Surrogate-model predictions

wurtzite GaN [P63mc], C on N's site next to Sr on Ga's site
functional: surrogate hybrid DFT (HSE06)
binding energy (positive if they attract) (between neutral defects): 0.84 eV

monoclinic Ga2O3, complex formed by sodium at an interstitial site and sulfur at the oxygen position
functional: ML-estimated hybrid DFT (HSE06)
binding energy (positive if they attract) (S_O(+4) + Na_i(+1) → S_O–Na_i(+5)): -1.1 eV

zinc-blende BAs, complex formed by carbon at the arsenic position and barium at the boron position
functional: ML-hybrid DFT (HSE06)
binding energy (positive if they attract) (Fermi level at mid-gap): 1.39 eV

beta-Si3N4, complex formed by yttrium at the silicon position and tantalum at the silicon position
functional: ML-predicted hybrid DFT (HSE06)
binding energy (positive if they attract) (Fermi level at the valence band's top): 0.25 eV

GaSb-I, complex formed by nitrogen at an interstitial site and lithium at an interstitial site
functional: surrogate hybrid DFT (HSE06)
binding energy (positive if they attract) (between neutral defects): 1.44 eV

monoclinic HfO2 [P21/c], Re on Hf's site next to Y on Hf's site
functional: surrogate hybrid DFT (HSE06)
binding energy (positive if they attract) (Re_Hf(+1) + Y_Hf(-1) → Re_Hf–Y_Hf(0)): 0.33 eV

zinc-blende GaAs, complex formed by sodium at the gallium position and manganese at the gallium position
functional: surrogate hybrid DFT (HSE06)
binding energy (positive if they attract) (Mn_Ga(+1) + Na_Ga(0) → Mn_Ga–Na_Ga(+1)): 0.46 eV

zinc-blende GaP, complex formed by yttrium at the gallium position and sodium at the gallium position
functional: ML-predicted hybrid DFT (HSE06)
binding energy (positive if they attract) (Na_Ga(-2) + Y_Ga(0) → Na_Ga–Y_Ga(-2)): -0.02 eV

alpha-Al2O3, complex formed by vanadium at an interstitial site and beryllium at an interstitial site
functional: estimated hybrid DFT (HSE06)
binding energy (positive if they attract) (Be_i(0) + vanadium_i(0) → Be_i–vanadium_i(0)): 1.3 eV

4H-SiC [P63mc], Cl on C's site next to S on C's site
functional: estimated hybrid DFT (HSE06)
binding energy (positive if they attract) (between neutral defects): 0.72 eV

hafnium zirconium oxide HfZrO4 [Pc], complex formed by phosphorus at the oxygen position and aluminum at the zirconium position, ordered alloy structure
functional: ML-hybrid DFT (HSE06)
binding energy (positive if they attract) (Al_Zr(-1) + P_O(+3) → Al_Zr–P_O(+2)): 2.3 eV

InGaZnO4 [P2/m], Al on Ga's site next to Ti on In's site, an ordered alloy
functional: surrogate hybrid DFT (HSE06)
binding energy (positive if they attract) (between neutral defects): 0.01 eV